Read every value below as a machine-learned estimate of what the stated method would give, not as a calculation or measurement. Some random noise has been added.

In this work, the binding energy (positive if they attract) (between neutral defects) for Pd on Ge's site next to interstitial Al in zinc-blende SiGe (F-43m, an ordered alloy) at the ML-estimated HSE06 hybrid DFT level is 2.00 eV.
In the ML-estimated HSE06 hybrid DFT description of Ni on Ge's site next to interstitial Cu in diamond-cubic Ge (Fd-3m), the complex binding energy (neutral pair from neutral constituents, isolated defects minus complex) is about 1.9 eV.
The ML-estimated r2SCAN meta-GGA number for the interface segregation energy (lowest-energy interface site minus semiconductor bulk site) of magnesium on a host lattice site at the junction of Al and Ge(100) (remark: an idealized interface) is -1.5 eV.
Evaluating the bulk-to-interface segregation energy for interstitial iron at the buried interface of a-Hf₀.₆Mg₀.₄O₁.₆-covered Si(100) (remark: an idealized interface; a learned potential made the glass) with ML-estimated r2SCAN meta-GGA gives -0.2 eV.
Estimated work of separation (relaxed, with the impurity staying on whichever surface gives the lower energy) for the interface between Sn(100) and AlF₃(011̄2) containing an amount of boron equivalent to 1/2 ML (remark: this method failed a lab check: a work of adhesion's change between two substrates) (ML-estimated r2SCAN+rVV10): 0.11 J/m^2.
The ML-estimated r2SCAN+rVV10 prediction for the film-substrate work of separation (including relaxation, with the impurity remaining on the surface where it is more stable) of TiN(001) on MoB(112) with oxygen at a coverage of 0.56 ML trapped beneath the film (remark: this method has passed no lab check, and failed one on pairs that react) is 1.80 J/m^2.
For the relaxed separation energy per unit area of TiN(001) on Ru-terminated RuSi(111) with 5.5e14 atoms/cm² of fluorine trapped beneath the film (remark: this method has passed no lab check, and failed one on pairs that react), ML-estimated r2SCAN+rVV10 yields 0.9 J/m^2.
The ML-estimated HSE06 hybrid DFT number for the association energy (neutral defects, positive = bound) of a pair made of substitutional aluminum and substitutional germanium in diamond cubic silicon is 0.3 eV.
Density functional theory with ML-estimated r2SCAN+rVV10 puts the work of adhesion (energy per area to part the interface into relaxed surfaces, leaving the impurity where the energy is lower) for a film of Mo(110) on LaOCl(001) with an amount of boron equivalent to 2/3 ML at the interface (remark: this method failed a lab check: a work of adhesion's change between two substrates) at about 0.26 J/m^2.
The short answer is that the ML-estimated r2SCAN+rVV10 relaxed adhesion energy (work per area to split the interface, minimized over which surface keeps the impurity) for an overlayer of Al₃Sc(111) on Al-terminated V₂AlC(0001) with 3.2 boron atoms per square nanometre at the buried interface (remark: this method has passed no lab check, and failed one on pairs that react) is 2.57 J/m^2.
As for vanadium in an interstitial position adjacent to sodium in an interstitial position in diamond cubic Si, the Eb for neutral defects (> 0 is attractive) with ML-estimated HSE06 hybrid DFT comes out at 0.8 eV.
